Properties predicted by machine learning for real and hypothetical materials (not first-principles results):

LaGe2Ga (P6_3/mmc, no. 194)
functional: ML-r2SCAN meta-GGA
heat of formation: -0.56 eV per atom

lanthanum niobium aluminum oxynitride glass (La0.62Nb0.2Al0.18O0.616N0.723)
functional: ML-r2SCAN+rVV10
remark: a learned potential made the glass
Young's modulus E: 86 GPa